formula & functional & remark & conduction band step from the first layer to the second layer [eV] \\
\hline
β-Al1.25In0.5Ga0.25O3/β-Al1.25Ga0.75O3 on β-AlGaO3(001) & an ML model of a dielectric-dependent hybrid + spin-orbit coupling & this method failed a lab check & 0.82 \\
β-(In$_{0.25}$Ga$_{0.75}$)$_2$O$_3$/β-(In$_{0.125}$Ga$_{0.875}$)$_2$O$_3$ on a (010) β-In$_{0.25}$Ga$_{1.75}$O$_3$ substrate & an ML model of a dielectric-dependent hybrid + spin-orbit coupling & this method failed a lab check & 0.22 \\
PbSnO$_3$/NaTaO$_3$ on a (001) SrTiO$_3$ substrate & an ML model of a dielectric-dependent hybrid + spin-orbit coupling & this method failed a lab check & 0.33 \\
β-Al1.25Ga0.75O3/β-Al0.5Ga1.5O3 on β-Al0.5In0.25Ga1.25O3(−201) & an ML model of a dielectric-dependent hybrid + spin-orbit coupling & this method failed a lab check & -0.68 \\